Output of a DFT surrogate:

The (211) surface of Ti3In5 (P-4b2) was studied in ML-r²SCAN, where its vacuum work function equals 4.18 eV.

The (110) surface of Co2Mo2H3 (Pbam) was studied in ML-r²SCAN, where its vacuum work function equals 4.36 eV.

Within ML-r2SCAN+rVV10, the (110) face of Y8CoPd7Sb8 (Pmn21, #31) is found to have a vacuum work function of 3.81 eV.

The (13-2) surface of Mg3Al4Zn12NiPd3 (C2/m) was studied in ML-r²SCAN, where its vacuum work function equals 4.24 eV.